Machine-learning estimates for known or invented materials (not simulated directly):

According to ML-r²SCAN, Li6Zn6TaO24As5 (P4bm) has an electronic contribution to the dielectric constant from r2SCAN of 3.0.
At the ML-r²SCAN level, Ca5As8 (C2/m) shows an electronic contribution to the dielectric constant from r2SCAN of 11.
According to ML-r2SCAN+U and HSE06, NiSrGe2O6 (P21) has an optical permittivity ε_opt of 3.2.
According to ML-r²SCAN, In4Ti4O11 (Fddd) has an electronic contribution to the dielectric constant from r2SCAN of 7.4.
According to ML-HSE, RbPF6 (R-3m) has an optical permittivity ε_opt of 1.9.
According to ML-HSE, ScBi15La16O48 (P-421c) has an optical permittivity ε_opt of 4.7.
According to ML-HSE, Ba2ZnH2Se4O12 (P-1) has an optical permittivity ε_opt of 3.0.
At the ML-r²SCAN level, NaSbO3 (Pmc21) shows an optical permittivity ε_opt of 3.7.
According to ML-HSE, Ba4Fe6O13 (Iba2) has an optical permittivity ε_opt of 4.6.
At the ML-r²SCAN level, sodalite-type Al6Ca4O13 shows an electronic contribution to the dielectric constant from r2SCAN of 2.5.
At the ML-HSE level, Ti5O9 (Pm) shows an optical permittivity ε_opt of 6.8.
According to ML-HSE, TeS3 (Fmmm) has an optical permittivity ε_opt of 6.2.